Estimates for ideal, clean interfaces

crystal & theory & remark & work of separation (WoS) [J/m^2] \\
\hline
Li3P(0001)/tetragonal GeO2(100) stack & estimated r2SCAN+rVV10 & - & 0.75 \\
Cr5B3(001)/TaRu(110) stack & estimated r2SCAN+rVV10 & - & 5.82 \\
ZrB2(10-11)/Y2BiO2(101) stack & estimated r2SCAN+rVV10 & - & 1.44 \\
GeS2(001)/Ag2ZnSiS4(010) stack & estimated r2SCAN+rVV10 & - & 0.23 \\
PrB6(111)/Na3As(0001) stack & estimated r2SCAN+rVV10 & this method failed a lab check: work of separation & 0.54 \\
Au(110)/VNi3(101) stack & estimated r2SCAN+rVV10 & - & 4.22 \\
Fd-3m SrPd2(111) on Fm-3m Ca(100) & estimated r2SCAN+rVV10 & - & 1.65 \\
I4/mmm TaNi2(112) on P-3m1 TiTe2(0001) & estimated r2SCAN+rVV10 & - & 1.73 \\